| Crystal | Space group | Functional | Predicted band gap [eV] |
|---|---|---|---|
| AlCeRbS4 | #63 | ML-HSE06 | 1.54 |
| Cl15Cs5Fe2W | #62 | ML-HSE06 | 1.53 |
| H12In2O5Sr16 | #2 | ML-HSE06 | 0.60 |
| Te2Zn | #61 | ML-G0W0 with spin-orbit coupling | 1.06 |